The numbers that follow are not calculations or measurements: all are machine-learned estimates of what the specified method would give. Some random noise has been added.

According to ML-predicted HSE06, the capture energy (drop in energy on adding one neutral interstitial to the neutral cluster) for a single Na interstitial held at a monovacancy with one Zn substituted in its first shell in diamond cubic Si (Fd-3m) equals 2.9 eV.
For the minimum segregation energy (interface minus semiconductor interior, at the most favourable site) of S substituting for Ge at the boundary between Ge (111) and a film of Zr5Ge3 (remark: an idealized interface), ML-predicted r²SCAN yields about -3.33 eV.
For a system consisting of Ta (110) on HfO2 (001) (tetragonal zirconia structure) with 6.5 atoms/nm² of P where the two meet (remark: this method failed a lab check: a work of adhesion's change between two substrates), the ML-predicted r2SCAN+rVV10 relaxed separation work is 0.51 J/m2.
The short answer is that the ML-predicted r2SCAN+rVV10 relaxed separation work (lower of the values for leaving the impurity on the film or on the substrate) for Ni (111) bonded to ZnAl2O4 (001) (spinel structure) with 0.73 ML of S in between (remark: this method failed a lab check: a work of adhesion's change between two substrates) is about 0.6 J/m2.
The ML-predicted r²SCAN functional places the interface segregation energy for Li at an interstitial site at the SiGe (100) face beneath a layer of Bi (remark: an idealized interface) at about -0.6 eV.
At the ML-predicted r2SCAN+rVV10 level, the interfacial work of separation for VB (111) (CrB structure) covered first with 2.9 B atoms per square nanometre and then with Pd (111) (remark: this method has passed no lab check, and failed one on pairs that react) is 4.35 J/m2.
Density functional theory with ML-predicted r2SCAN+rVV10 puts the relaxed separation work (lower of the values for leaving the impurity on the film or on the substrate) for Cu (111)/MoO3 (100) (molybdite structure) with S at a coverage of 1/4 ML between film and substrate (remark: this method failed a lab check: a work of adhesion's change between two substrates) at 0.30 J/m2.
For the work of separation of TiSi (110) (FeB structure) coated with Au (001), with Al impurities at 6.3e14 cm⁻² at the boundary (remark: not checked against measurements), ML-predicted r²SCAN yields 2.0 J/m2.
The ML-predicted HSE06 result for the binding energy (positive if they attract) (between neutral defects) of Mg on Ge's site next to interstitial Hf in zinc-blende SiGe (F-43m, an ordered alloy) is 2.7 eV.
ML-predicted HSE06 | Se on O's site next to interstitial Ni in rutile GeO2 (P42/mnm) | E_b (neutral defects, > 0 is attractive) | 0.49 eV
Within ML-predicted HSE06, the binding energy (positive if they attract) (between neutral defects) for a tantalum-on-hafnium substitution adjacent to a gold-on-silicon substitution in hafnon (HfO4Si) comes to 5.0 eV.
Note that the ML-predicted HSE06 association energy (neutral pair from neutral constituents, positive if bound) for the Ga(Ge)–Pdᵢ center in Ge (germanium) is 1.0 eV.
Evaluating the segregation energy (negative when the best interface site is more stable than a site inside the semiconductor) for one Sc atom in an interstitial position at the buried interface of Ag (fcc)-covered Ge (111) (remark: an idealized interface) with ML-predicted r²SCAN gives about -1.14 eV.
ML-predicted r²SCAN predicts the segregation energy for Sb occupying one Ge site located at the Ge (110)/HfSi2 boundary (remark: an idealized interface) to be -1.4 eV.
